Machine-learning estimates for known or invented materials:

Task: estimate the ML-DFT-HSE06 result for SrYAlTiO6 [Pc].
Answer: ion-clamped dielectric constant 4.3